Estimates from a network trained on simulations for possibly hypothetical materials (not first-principles results):

Within ML-r²SCAN+rVV10, the (0001) face of Bi2TeSe2 (space group R-3m) (from the bulk band edges) is found to have an ionization energy of 5.74 eV. The (210) face of RbSb2S4 (space group P-1) (from the bulk band edges) was studied in ML-HSE06, where its ionization energy equals 5.06 eV. The (001) face of CuAlHfS4 (space group Imma) (from the bulk band edges) was studied in ML-r2SCAN, where its ionization energy equals 5.59 eV. Within ML-HSE06, the (21-30) face of LaFeN2 (space group P3_121) (from the bulk band edges) is found to have an ionization energy of 4.49 eV. The (011) face of CdCrO4 (space group Cmcm) (from the bulk band edges) was studied in ML-r2SCAN, where its ionization energy equals 7.93 eV. Within ML-r2SCAN, the (110) face of CuAlPbSe4 (space group I-4) (from the bulk band edges) is found to have an ionization energy of 5.54 eV. Within ML-HSE06, the (111) surface of Ca5ZnSi3As2O17 (space group P-42m) (from the bulk band edges) is found to have an ionization energy of 7.10 eV. Within ML-HSE06, the (010) face of MgYF5 (space group Immm) (from the bulk band edges) is found to have an ionization energy of 10.70 eV. The (130) face of Mg2BiSbO6 (space group Cmc2_1) (from the bulk band edges) was studied in ML-r2SCAN, where its ionization energy equals 6.30 eV. The (11-1) face of Cu2CoGeO5 (space group C2/m) (from the bulk band edges) was studied in ML-r²SCAN+U, where its ionization energy equals 5.88 eV. The (31-1) surface of CaMg7Zn16Te8O48 (space group C2/m) (from the bulk band edges) was studied in ML-HSE06, where its ionization energy equals 8.01 eV. Within ML-HSE06, the (100) face of KVO3 (space group P2_12_12_1) (from the bulk band edges) is found to have an ionization energy of 7.41 eV. Within ML-HSE06, the (001) surface of CrTaO4 (space group P2/m) (from the bulk band edges) is found to have an ionization energy of 7.31 eV. The (100) surface of Ca2As2O2S3 (space group C2/m) (from the bulk band edges) was studied in ML-r2SCAN, where its ionization energy equals 4.84 eV. The (001) surface of Ca2FeTaO6 (space group P21/c) (from the bulk band edges) was studied in ML-HSE06, where its ionization energy equals 5.69 eV. The (001) surface of C5H3BrO2 (space group P-1) (from the bulk band edges) was studied in ML-r2SCAN, where its ionization energy equals 5.87 eV. The (10-11) face of Sr4OsO6 (space group R-3c) (from the bulk band edges) was studied in ML-HSE06, where its ionization energy equals 2.94 eV. Within ML-r²SCAN+rVV10, the (0001) face of Mg2P2Se6 (space group R-3) (from the bulk band edges) is found to have an ionization energy of 6.28 eV. The (111) face of Cs2B12H12 (space group Fm-3) (from the bulk band edges) was studied in ML-HSE06, where its ionization energy equals 7.60 eV. Within ML-HSE06, the (11-22) face of Mg3SnPb2Cl12 (space group P-31m) (from the bulk band edges) is found to have an ionization energy of 6.97 eV. Within ML-r²SCAN+rVV10, the (11-20) surface of Tl3BiSe3 (space group R3m) (from the bulk band edges) is found to have an ionization energy of 4.65 eV. The (110) face of Dy2Si2O7 (space group C2/m) (from the bulk band edges) was studied in ML-r2SCAN (remark: 4f levels left out), where its ionization energy equals 7.15 eV. Within ML-HSE06, the (110) face of CsGaH2 (space group Cmcm) (from the bulk band edges) is found to have an ionization energy of 2.72 eV. The (101) face of C19H15O2P (space group P-1) (from the bulk band edges) was studied in ML-HSE06, where its ionization energy equals 6.22 eV. Within ML-HSE06, the (100) face of Zn3CdGa8Sn4As16 (space group P-1) (from the bulk band edges) is found to have an ionization energy of 5.18 eV. Within ML-r²SCAN+rVV10, the (100) face of Mg3CdTe4 (space group P-4m2) (from the bulk band edges) is found to have an ionization energy of 6.03 eV. The (001) face of KNO3·3H2O (space group Cmcm) (from the bulk band edges) was studied in ML-HSE06, where its ionization energy equals 7.72 eV. The (211) face of HfIrZnAl (space group F-43m) (from the bulk band edges) was studied in ML-r2SCAN, where its ionization energy equals 4.18 eV. Within ML-r²SCAN+rVV10, the (110) surface of K3Li4AgSn8Cl24 (space group P1) (from the bulk band edges) is found to have an ionization energy of 6.35 eV. The (010) face of Hg2InAlS5 (space group Cmc2_1) (from the bulk band edges) was studied in ML-r²SCAN+rVV10, where its ionization energy equals 6.46 eV. The (101) face of LaOF (space group P4/nmm) (from the bulk band edges) was studied in ML-r2SCAN, where its ionization energy equals 5.99 eV. The (110) face of RaNiO2 (space group Cmcm) (from the bulk band edges) was studied in ML-HSE06, where its ionization energy equals 2.86 eV.